ML-r2SCAN+U predicts that VHfF<sub>6</sub> (C2/m) has a hole mass of 21.2 m_e.

ML-r2SCAN+rVV10 gives a Ca<sub>2</sub>N contact to 1L-GeSe a unrelaxed work of separation of 2.25 J/m².